Neural-network predictions for materials that may not exist (not first-principles results):

At the ML-DFT (r2SCAN) level, LiHfInPd (F-43m) shows a shear modulus of elasticity of 57 GPa.

At the ML-DFT (r2SCAN) level, NdZnO2 (R-3m) (at 300 K) shows an isotopically pure κph of 7.8 W/mK.

According to ML-r2SCAN with HSE06 band edges, a film of pentavanadium trisilicide on AlGaN2(10-10) (remark: this method failed a lab check) has an n-type SBH of 1.66 eV.

According to ML-DFT (r2SCAN), Be8C (P3) has an E_form of 0.05 eV/atom.

At the ML-r2SCAN with HSE06 band edges level, Zn substituting for Be (ZnBe) in ordered BeSiAs0.5P1.5 (C2) (remark: further charges may be stable) shows a (0/+) donor level above the valence band of 0.01 eV.

According to ML-hybrid DFT (HSE06), interstitial Se in NiGaSe2 (I-42d) (remark: further charges may be stable) has a (0/+) donor level above the valence band of 0.24 eV.

According to ML-DFT (r2SCAN), Hf8Zn3Pt9 (F-43m) has a predicted bandgap of 0.00 eV.

According to ML-r2SCAN+rVV10, the magnesium(10-11) (P63/mmc)/barium nickelate (10-10) (P63/mmc) interface (remark: this method failed a lab check) has an ideal work of separation of 2.96 J m⁻².